crystal & symmetry & functional & formation energy per atom including spin-orbit coupling [eV per atom] \\
\hline
orthorhombic CsTmCdSe3 (cesium thulium cadmium selenide) & No. 63 & ML-r2SCAN+rVV10 & -1.61 \\
NiRhZnIn & Pmmm & ML-r2SCAN & -0.31 \\